crystal & space group & case & theory & remark & result \\
\hline
Ni$_3$Sb/amorphous Al$_2$O$_3$ interface & - & - & ML-DFT-r2SCAN & a learned potential made the glass; this method failed a lab check & Φ$_m$,eff 4.39 eV \\
glassy W$_{0.5}$Nb$_{0.25}$Te$_{0.21}$B$_{0.04}$O$_x$ & - & - & ML-r2SCAN+rVV10 & a learned potential made the glass & modulus of elasticity 42.4 GPa \\
Ta$_6$Fe$_5$Rh & Immm, orthorhombic & (010)-oriented surface & ML-RPBE & - & surface energy per unit area 2.23 J m⁻² \\
Ba$_3$RaH$_{16}$Ir$_2$O$_{16}$ & Cmc2$_1$, orthorhombic & - & ML-r2SCAN and HSE06 & - & static ε$_r$ 9.2 \\
Rb2Al4SnTe8 & C2 & - & ML-DFT-r2SCAN & - & predicted energy gap 1.97 eV \\
largely disordered PdAl on amorphous ZrO2 with 7 O/nm² between them & - & - & ML-DFT-r2SCAN & a learned potential made the glass & ideal work of separation with unrelaxed surfaces 4.26 J m⁻² \\
amorphous Si60Hf23B17 oxide & - & - & ML-r2SCAN+rVV10 & a learned potential made the glass & modulus of elasticity 64 GPa \\
LiCu$_2$Sn & Pmmn, orthorhombic & (211)-oriented surface & ML-DFT-r2SCAN & - & surface energy per unit area 0.88 J m⁻² \\
Ti$_7$MnNb$_7$Al$_{48}$Cu & Pm-3m, cubic & - & ML-DFT-r2SCAN & - & heat of formation -0.36 eV atom⁻¹ \\
Mn2FePtSb2 & R3m & (11-23) surface & ML-DFT-r2SCAN & - & surface energy per unit area 1.12 J m⁻² \\
Sn & I4/mmm, tetragonal & lanthanum dissolved at low concentration & ML-DFT-r2SCAN & - & heat of solution ΔH$_{sol}$ from the pure element -1.65 eV \\
MgMn4SnC2 & P-6m2 & - & ML-DFT-r2SCAN & - & intraband plasma frequency 2.53 eV \\
Cu(111)/WSe$_2$ monolayer & - & - & ML-r2SCAN+rVV10 & - & work of separation without relaxation 0.78 J m⁻² \\
glassy Si-Al-O-N (cation ratio Si:Al = 63:37, N/(N+O) = 0.17) & - & - & ML-DFT-r2SCAN & a learned potential made the glass & predicted electronic gap counting tail states 3.88 eV \\
Ir & Fm-3m, cubic & silver dissolved at low concentration & ML-DFT-r2SCAN & - & heat of solution ΔH$_{sol}$ from the pure element 1.61 eV \\
AlRhO$_4$ & P-1, triclinic & - & ML-r2SCAN+U & - & predicted energy gap 0.22 eV \\